Compound & Symmetry & Case & Functional & Remark & Valence band maximum below the vacuum level [eV] \\
\hline
PmAlO3 & Pnma, #62 & (100) slab, from the bulk band edges & ML-HSE06 & 4f levels left out & 7.69 \\
Sr4As2Te & I-42d & (112) surface, from the bulk band edges & ML-HSE06 & - & 3.53 \\
Mn2Fe3As3O6F10 & C2/c, #15 & (110) slab, from the bulk band edges & ML-r2SCAN+U & - & 5.81 \\
Cd3MnTe4 & I-42m, #121 & (110) slab, from the bulk band edges & ML-HSE06 & - & 5.87 \\
Mg2Zr3O8 & P63mc, #186 & (21-30) slab, from the bulk band edges & ML-r²SCAN & - & 6.68 \\
SrMnO3 & P63/mmc, #194 & (10-10) slab, from the bulk band edges & ML-HSE06 & - & 5.57 \\
CaGeZrO5 & C2/c, #15 & (100) slab, from the bulk band edges & ML-HSE06 & - & 7.99 \\
Rb3PaTe4 & Cmmm & (332) surface, from the bulk band edges & ML-HSE06 & - & 4.31 \\